Output of a DFT surrogate for known or invented materials (not first-principles results):

ML-r2SCAN run on Zn on InAs(110) finished: interfacial energy σ = 0.6 J/m²
ML-r2SCAN run on Lu3Si5 on In2AsP(001) finished: interfacial energy σ = 0.1 J/m²
ML-r2SCAN run on 6H-SiC (000-1) contacted by dinickel silicide finished: interfacial energy σ = 1.9 J/m²
ML-r2SCAN run on gallium arsenide (110) contacted by Lu3Si5 finished: interfacial energy σ = 0.0 J/m²
ML-r2SCAN run on ZrCu5 on AlN(0001) finished: interfacial energy σ = 1.7 J/m²
ML-r2SCAN run on O-terminated diamond (111) contacted by erbium monosilicide finished: interfacial energy σ = -5.9 J/m²
ML-r2SCAN run on β-Ga2O3 (010) contacted by ZrRh3 finished: interfacial energy σ = 0.8 J/m²
ML-r2SCAN run on beryllium telluride (001) contacted by VPd3 finished: interfacial energy σ = 0.6 J/m²
ML-r2SCAN run on InAlAs2 (001) contacted by Rh2Sn finished: interfacial energy σ = 0.6 J/m²
ML-r2SCAN run on TiN on AlSb(110) finished: interfacial energy σ = 1.6 J/m²
ML-r2SCAN run on PdCoO2 on O-terminated diamond(001) finished: interfacial energy σ = -2.9 J/m²
ML-r2SCAN run on InGaP2 (110) contacted by platinum finished: interfacial energy σ = -1.4 J/m²
ML-r2SCAN run on gallium nitride (0001) contacted by hafnium disilicide finished: interfacial energy σ = 0.3 J/m²
ML-r2SCAN run on gallium nitride (000-1) contacted by NbPd3 finished: interfacial energy σ = 1.5 J/m²
ML-r2SCAN run on aluminum antimonide (001) contacted by niobium ditelluride finished: interfacial energy σ = 0.6 J/m²
ML-r2SCAN run on InGaP2 (001) contacted by Nb3Au finished: interfacial energy σ = -0.1 J/m²
ML-r2SCAN run on cadmium telluride (001) contacted by ScNiSi finished: interfacial energy σ = 0.3 J/m²
ML-r2SCAN run on gallium nitride (0001) contacted by Mg2Au finished: interfacial energy σ = 1.1 J/m²
ML-r2SCAN run on AlGaAs2 (001) contacted by zirconium digermanide finished: interfacial energy σ = 0.2 J/m²
ML-r2SCAN run on 3C-SiC (100) contacted by Y3Au2 finished: interfacial energy σ = 1.4 J/m²
ML-r2SCAN run on ZrMo2 on GaAs(001) finished: interfacial energy σ = 0.1 J/m²
ML-r2SCAN run on silicon (110) contacted by rhenium diboride finished: interfacial energy σ = 2.2 J/m²
ML-r2SCAN run on boron phosphide (001) contacted by cobalt finished: interfacial energy σ = 2.1 J/m²
ML-r2SCAN run on V3Rh on SiGe(110) finished: interfacial energy σ = 0.5 J/m²
ML-r2SCAN run on cadmium sulfide (10-10) contacted by trichromium silicide finished: interfacial energy σ = 1.8 J/m²
ML-r2SCAN run on AlGaN2 (0001) contacted by iron germanide finished: interfacial energy σ = 2.0 J/m²
ML-r2SCAN run on cadmium sulfide (0001) contacted by ZrPt3 finished: interfacial energy σ = 0.9 J/m²
ML-r2SCAN run on Ti2AlN on CdZnTe2(001) finished: interfacial energy σ = -0.4 J/m²
ML-r2SCAN run on α-Ga2O3 (0001) contacted by Y5Si3 finished: interfacial energy σ = -5.0 J/m²
ML-r2SCAN run on aluminum antimonide (001) contacted by ErPt2 finished: interfacial energy σ = 0.2 J/m²
ML-r2SCAN run on silicon (111) contacted by Nb3In, with Li segregation finished: interfacial energy σ = 0.0 J/m²
ML-r2SCAN run on ScPd3 on diamond(001) finished: interfacial energy σ = 4.2 J/m²